Rough figures, taken from calculations and perturbed at random

β-Si3N4, C_Si substitution next to a vacancy on the N site by approximate HSE06 (remark: C_Si–v_N can rearrange into a lower defect) → binding energy associated with C_Si(0) + v_N(-1) → C_Si–v_N(-1) 1.96 eV
sapphire (Al2O3), nearest-neighbour configuration of the C_Al substitutional defect and La on the Al sublattice by approximate HSE06 (remark: the host may rearrange around C_Al(-2)) → fixed-charge binding energy for C_Al(-2) + La_Al(0) → C_Al–La_Al(-2) 1.18 eV
bixbyite In2O3, Sn at a site normally held by In immediately neighbouring Ga on the In sublattice by approximate HSE06 → binding energy for E_F pinned at the conduction band's bottom -0.37 eV
wurtzite GaN, Zn atom occupying a Ga site next to a Be_i interstitial by approximate HSE06 → binding energy with pair and constituents neutral 4.64 eV